According to ML-r2SCAN+rVV10, two-layer BiSbS₃ (remark: this method failed a lab check) has an ideal work of separation of 0.276 J m-2.

At the ML-r2SCAN+rVV10 level, bilayer CaHfBr6 (remark: this method failed a lab check) shows an ideal work of separation of 0.204 J m-2.

At the ML-r2SCAN+rVV10 level, two-layer TaO₂ (remark: this method failed a lab check) shows an ideal work of separation of 0.426 J m-2.

According to ML-r2SCAN+rVV10, two-layer YOCl (remark: this method failed a lab check) has an ideal work of separation of 0.266 J m-2.

At the ML-r2SCAN+rVV10 level, two-layer HfNBr (remark: this method failed a lab check) shows an ideal work of separation of 0.254 J m-2.

According to ML-r2SCAN+rVV10, two-layer YOBr (remark: this method failed a lab check) has an ideal work of separation of 0.242 J m-2.

According to ML-r2SCAN+rVV10, two-layer Bi₂OS₂ (remark: this method failed a lab check) has an ideal work of separation of 0.348 J m-2.

According to ML-r2SCAN+rVV10, two-layer NaF(H₂O)₂ (remark: this method failed a lab check) has an ideal work of separation of 0.551 J m-2.